Values estimated by a neural network (not calculations)

Crystal  Method  Remark  Separation work [J/m2]
interface between Bi (0001) and Mg-terminated aluminium diboride-type MgB2 (0001)  ML-r2SCAN+rVV10  this method failed a lab check  0.82
interface between Pb (001) and N-terminated δ-MoN-type MoN (11−20)  ML-r2SCAN+rVV10  this method failed a lab check  0.60
interface between CuPd (110) and MnP-type NiGe (011)  ML-r2SCAN+rVV10  this method failed a lab check  2.87
interface between Y (0001) and rock salt-type LiF (110)  ML-r2SCAN+rVV10  this method failed a lab check  0.77
interface between Sn (100) and GeO2 (100) (rutile type)  ML-r2SCAN+rVV10  this method failed a lab check  0.41
NiAl(110) on TaN-ended TaN(11−21) (ε-TaN structure)  ML-r2SCAN+rVV10  this method failed a lab check  2.71
interface between Pb (001) and orthorhombic perovskite-type NaTaO3 (001)  ML-r2SCAN+rVV10  this method failed a lab check  0.36
interface between Ni (111) and CuAl2-type W2B (101)  ML-r2SCAN+rVV10  this method failed a lab check  4.98